Within ML-r²SCAN, Pt3Ir2Ni8Sc3 (space group No. 139) is found to have an unscreened plasma frequency of 3.37 eV.
Li2Mg3SnP4 (space group P-42m) was studied in ML-G0W0 with spin-orbit coupling, where its estimated VBM–CBM gap equals 1.97 eV.